Properties predicted by machine learning for possibly hypothetical materials.

We ran ML-HSE on Ba3Al2N4 (space group No. 62) and found that its high-frequency dielectric constant is 5.56.

We ran ML-r²SCAN on LaY3Sc4O12 (space group Pm) and found that its electronic dielectric permittivity εel (r2SCAN meta-GGA) is 4.42.